formula & functional & remark & result \\
\hline
a-Al$_{0.64}$La$_{0.36}$O$_x$ & ML-r2SCAN+rVV10 & a learned potential made the glass & density 4.5 g/cm³ \\
Pnma GdGaO3(110) on P4mm BaTiO3(210) & ML-r2SCAN+rVV10 & this method failed a lab check & work of separation 2.4 J/m² \\